ML estimates for real and hypothetical materials (not first-principles results)

With ML-r²SCAN shifted to the HSE06 gap, we obtain for SrLaAlTcO6 (P2/m) a n at 589 nm of 2.3.
Calculations on Cu2SrMoO6 (I4/m, tetragonal) with ML-r²SCAN shifted to the HSE06 gap yield a n at 589 nm of 2.5.
Calculations on CsHF2 (I4/mcm) with ML-r²SCAN shifted to the HSE06 gap yield a n at 589 nm of 1.4.
Calculations on Rb2PdF4 (P4/mmm, tetragonal) with ML-r²SCAN shifted to the HSE06 gap yield a n at 589 nm of 1.5.
Calculations on CsMnFeF6 (P312, trigonal) with ML-r²SCAN+U+rVV10 shifted to the HSE06 gap yield a n at 589 nm of 1.5.
Calculations on BiAsF6 (P41212, tetragonal) with ML-r²SCAN shifted to the HSE06 gap yield a n at 589 nm of 1.7.
Calculations on sodium tantalum oxide (Fmm2, orthorhombic) with ML-r²SCAN shifted to the HSE06 gap yield a n at 589 nm of 2.1.
Calculations on Cs8Al7GeBi2Te10 (Immm) with ML-r²SCAN shifted to the HSE06 gap with spin–orbit coupling yield a n at 589 nm of 2.8.
Calculations on ordered Cs0.5Li0.5AlHO (Pm, monoclinic) with ML-r²SCAN shifted to the HSE06 gap yield a n at 589 nm of 2.0.
With ML-r²SCAN shifted to the HSE06 gap, we obtain for SbIn(CO3)2 (C2/c, monoclinic) a n at 589 nm of 2.0.
Calculations on ordered AlTe0.5Se0.5 (P-6m2, hexagonal) with ML-r²SCAN+rVV10 shifted to the HSE06 gap yield a n at 589 nm of 2.9.
Calculations on CsTh2Sb3 (P-3m1, trigonal) with ML-r²SCAN+rVV10 shifted to the HSE06 gap yield a n at 589 nm of 3.4.
Calculations on holmium niobate (I41/amd, tetragonal) with ML-r²SCAN shifted to the HSE06 gap yield a n at 589 nm of 2.0.
Calculations on CaAgCoF6 (Pmmm, orthorhombic) with ML-r²SCAN+U shifted to the HSE06 gap yield a n at 589 nm of 1.8.
Calculations on Ca3Te2Se (Immm) with ML-r²SCAN+rVV10 shifted to the HSE06 gap yield a n at 589 nm of 2.5.
With ML-r²SCAN shifted to the HSE06 gap, we obtain for Li4Ba3Sn2N6 (C2/m) a n at 589 nm of 2.6.
Calculations on Mg6N3ICl2 (P-3m1, trigonal) with ML-r²SCAN shifted to the HSE06 gap yield a n at 589 nm of 2.1.
With ML-r²SCAN+rVV10 shifted to the HSE06 gap, we obtain for C9H11N3Se2 (P-1, triclinic) a n at 589 nm of 2.1.
Calculations on RbKPtTe2 (Cmcm, orthorhombic) with ML-r²SCAN+rVV10 shifted to the HSE06 gap yield a n at 589 nm of 3.2.
With ML-r²SCAN shifted to the HSE06 gap, we obtain for Zr2TaSbO8 (C2/m, monoclinic) a n at 589 nm of 2.3.
With ML-r²SCAN+U shifted to the HSE06 gap, we obtain for CaMgFeSbO6 (Pmmn) a n at 589 nm of 2.0.
Calculations on Hf6TiBi10F36 (C2/m, monoclinic) with ML-r²SCAN shifted to the HSE06 gap with spin–orbit coupling yield a n at 589 nm of 2.1.
Calculations on InCu4Br3 (P2/c) with ML-r²SCAN+rVV10 shifted to the HSE06 gap yield a n at 589 nm of 3.0.
Calculations on K2InAgBr4 (P2/m, monoclinic) with ML-r²SCAN+rVV10 shifted to the HSE06 gap yield a n at 589 nm of 2.0.
With ML-r²SCAN+rVV10 shifted to the HSE06 gap, we obtain for CsLaI4 (P2/m) a n at 589 nm of 2.0.
Calculations on sodium metaaluminate (P222, orthorhombic) with ML-r²SCAN shifted to the HSE06 gap yield a n at 589 nm of 1.6.
Calculations on Ho3ScS6 (Ia-3) with ML-r²SCAN shifted to the HSE06 gap yield a n at 589 nm of 2.5.
With ML-r²SCAN shifted to the HSE06 gap, we obtain for Ag2Pb3F8 (C2/m, monoclinic) a n at 589 nm of 1.8.
Calculations on LaUF6 (P-6, hexagonal) with ML-r²SCAN+U shifted to the HSE06 gap yield a n at 589 nm of 1.7.
With ML-r²SCAN shifted to the HSE06 gap, we obtain for Sm6Ti3V2Hg2O22 (Cmmm) a n at 589 nm of 2.4.
Calculations on N20H42S2 (P-1, triclinic) with ML-r²SCAN+rVV10 shifted to the HSE06 gap yield a n at 589 nm of 1.7.
With ML-r²SCAN shifted to the HSE06 gap, we obtain for K3Nd(C2O4)3·3H2O (P-1, triclinic) a n at 589 nm of 1.6.